Machine-learning estimates, not calculations

2H-WS2 (P6_3/mmc, hexagonal), Ga_{W}–Ga_{W} pair by surrogate hybrid DFT (HSE06) -> Eb ((Ga_{W}–Ga_{W})[3-] from Ga_{W}[2-] + Ga_{W}[-], isolated defects minus complex) -0.58 eV
wurtzite AlN (P6_3mc, hexagonal), interstitial Ge diffusion, q=+2 by estimated DFT (r2SCAN) -> migration barrier 1.02 eV
ZB GaAs, Ti_{Ga}–In_{Ga} pair by ML-hybrid DFT (HSE06) (remark: shallow levels aren't counted) -> (0/+) thermodynamic transition level below the conduction band edge 0.67 eV
rutile GeO2 (P4_2/mnm, tetragonal), Ni_{i}–Be_{i} pair by ML-estimated hybrid DFT (HSE06) -> Eb (n-type limit, EF = Ec, isolated defects minus complex) 0.73 eV